These calculated values have been blurred a little, so none is exact

| formula | system | functional | remark | result |
|---|---|---|---|---|
| α-quartz silica | carbon–hafnium complex (CO–HfSi) | approximate HSE06 | C_O–Hf_Si(+1) may not be converged; the host may rearrange around C_O–Hf_Si(+1) | binding energy (C_O• + Hf_Si× -> (C_O–Hf_Si)•, energy released on pairing) 0.98 eV |
| zircon-type hafnium silicate | phosphorus–titanium complex (PSi–TiHf) | approximate HSE06 | - | binding energy (neutral pair from neutral constituents, energy released on pairing) 2.94 eV |